Properties predicted by machine learning for possibly hypothetical materials

We ran ML-r²SCAN on the (11-23) PdCu2Be6 surface (space group No. 166) and found that its CH3 adsorption energy using the regularized-restored SCAN (r²SCAN) functional is -0.13 eV. When ScRh3 on a 4H-SiC(0001) substrate is calculated with ML-r²SCAN, the interfacial energy is 0.52 J m⁻². When amorphous Ta81Mo19 oxynitride with 46% N is calculated with ML-r²SCAN+rVV10 (remark: a learned potential made the glass), the tensile modulus is 137 GPa. We ran ML-r²SCAN on Rh2IrSe6 (space group No. 12) and found that its bare plasma frequency ω_pl is 1.96 eV. When Ti2AlInO7 (space group No. 6) is calculated with ML-r²SCAN, the static ε_r is 26.9. We ran ML-r²SCAN+rVV10 on LaOBr(001) [P4/nmm] deposited on RbCl(100) [Fm-3m] (remark: this method failed a lab check) and found that its W_sep is 0.21 J m⁻². When Ba2MoF8 (space group No. 2) is calculated with ML-r²SCAN+U+rVV10 and HSE06, the optical dielectric constant is 2.46. We ran ML-r²SCAN with hybrid band edges on a-Mg0.8Sm0.2O1.1 in contact with Si (remark: a learned potential made the glass; this method failed a lab check; 4f levels left out) and found that its ΔE_c (Mg0.8Sm0.2O1.1 minus Si) is 1.50 eV. When TaV2 on a BAs(110) substrate is calculated with ML-r²SCAN, the interfacial energy is 0.51 J m⁻². When Si0.22S0.78 glass is calculated with an ML model of a learned potential, the specific mass is 1.79 g/cc. When the junction between Zn0.1875Mg0.8125S0.75Te0.25 and Al0.25Ga0.75P on InSb(001) is calculated with ML-HSE06 + SOC (remark: this method failed a lab check), the CBO (Al0.25Ga0.75P − Zn0.1875Mg0.8125S0.75Te0.25) is -0.82 eV. We ran ML-r²SCAN+U on Ge4Sb3As3O18 (space group No. 5) and found that its valence-band hole effective mass is 4.2 m₀. We ran ML-r²SCAN+rVV10 on BaTiO3(11-20) [R3m] deposited on Mg(0001) [P6_3/mmc] (remark: this method failed a lab check) and found that its W_sep is 1.25 J m⁻². When Y3InTe6 (space group No. 141) is calculated with ML-r²SCAN, the static ε_r is 14.7. We ran ML-r²SCAN+rVV10 with HSE06 band edges on the PtS2(0001) [P-3m1]/AlAs(110) [F-43m] heterointerface and found that its VBO (PtS2 − AlAs) is -0.04 eV. When C9H11GaO2Ir (space group No. 2) is calculated with ML-r²SCAN+rVV10, the m_e* is 6.4 m₀. When monolayer WSe2 on Sb(01-12) is calculated with ML-r²SCAN+rVV10, the W_ad (unrelaxed) is 0.35 J m⁻². When Ga0.83Nb0.17 glass is calculated with ML-r²SCAN (remark: a learned potential made the glass; the modulus is about 15% above a fully relaxed glass's), the tensile modulus is 90 GPa. We ran ML-r²SCAN on the (12-30) Cs2RbSbO4 surface (space group No. 174) and found that its ionization potential is 3.72 eV. When the (110) BaMgTe2 surface (space group No. 122) is calculated with ML-r²SCAN+rVV10, the ionization potential is 4.96 eV. We ran ML-r²SCAN+rVV10 on RbHgF3(110) [Pm-3m] deposited on AlSb(111)B [F-43m], coincidence cell 2 (remark: this method failed a lab check) and found that its W_sep is 2.02 J m⁻². We ran ML-HSE06 + SOC on the junction between Cd0.125Mg0.875Se and InP on Hg0.0625Cd0.9375Se(110) (remark: this method failed a lab check) and found that its CBO (InP − Cd0.125Mg0.875Se) is -0.80 eV. When VCr2Rh7 (space group No. 143) is calculated with ML-r²SCAN, the bare plasma frequency ω_pl is 3.28 eV. We ran ML-r²SCAN+rVV10 on Pb0.17Zr0.1N0.26H0.47 glass (1.943 g/cm3) (remark: a learned potential made the glass) and found that its energy of formation from the elements is -0.56 eV per atom. We ran ML-r²SCAN with hybrid band edges on amorphous Hf0.7Sc0.3O1.85 on monolayer WSe2 (remark: a learned potential made the glass; this method failed a lab check) and found that its ΔE_c (Hf0.7Sc0.3O1.85 minus WSe2) is 1.70 eV. We ran ML-r²SCAN+rVV10 on NbS2/PdSe2 monolayer and found that its W_ad (unrelaxed) is 0.33 J m⁻². We ran ML-r²SCAN on the (10-11) KScO2 surface (space group No. 166) (from the bulk band edges) and found that its ionization potential is 3.00 eV. We ran an ML model of a dielectric-dependent hybrid + SOC on the junction between Sr0.5Ca0.5SnO3 and Ba0.5Sr0.5TiO3 on NaTaO3(001) (remark: this method failed a lab check) and found that its VBO (Sr0.5Ca0.5SnO3 − Ba0.5Sr0.5TiO3) is -1.09 eV. We ran ML-r²SCAN+rVV10 with HSE06 band edges on monolayer HfSe2 on NbSe2 (remark: this method failed a lab check) and found that its n-type Schottky barrier is 0.88 eV. We ran ML-r²SCAN on La0.46Hf0.24Ti0.21Si0.09O1.77 glass (remark: a learned potential made the glass) and found that its DC dielectric constant is 21.2. We ran ML-DD-RSH-CAM on interstitial Te in AgGaTe2 (space group I-42d) (remark: further charges may be stable) and found that its ε(0/+) − E_v is 0.29 eV. We ran ML-r²SCAN on TiGa3 on a 3C-SiC(001) substrate and found that its interfacial energy is 2.11 J m⁻².